Estimated by a model fitted to DFT

crystal, space group, system, theory, remark, result
HfO2, P21/c, "Cr migration by the interstitial mechanism, monoclinic, charge +2", ML-DFT (r2SCAN), -, migration barrier 2.96 eV
4H-SiC, -, Nᵢ-Ta_Si pair, ML-predicted hybrid DFT (HSE06), -, binding energy (positive if they attract) (Fermi level at the conduction band's bottom) 1.05 eV
wurtzite GaN, P6₃mc, Zr_Ga-Hf_Ga pair, estimated hybrid DFT (HSE06), shallow levels aren't counted, transition level above valence band (+2/+1) 3.01 eV
anatase TiO₂, -, W_Ti-C_Ti pair, estimated hybrid DFT (HSE06), -, binding energy (positive if they attract) (C_Ti(0) + W_Ti(+1) → C_Ti–W_Ti(+1)) 0.3 eV
C, Fd-3m, "Fe migration by the vacancy mechanism, diamond-cubic, on C's site, paired with a vacancy of C, charge 0", ML-estimated DFT (r2SCAN), -, migration barrier 7.92 eV
ZnTe, F4̄3m, "Asᵢ migration, zinc-blende, singly positive", ML-DFT (r2SCAN), -, migration barrier 0.41 eV
θ-Al₂O₃, -, Crᵢ-Cl_O pair, estimated hybrid DFT (HSE06), -, binding energy (positive if they attract) (Cl_O(+1) + Cr_i(+1) → Cl_O–Cr_i(+2)) -0.51 eV
rutile SnO₂, P4₂/mnm, Sb_Sn-C_Sn pair, ML-predicted hybrid DFT (HSE06), -, binding energy (positive if they attract) (C_Sn(+1) + Sb_Sn(+1) → C_Sn–Sb_Sn(+2)) 0.01 eV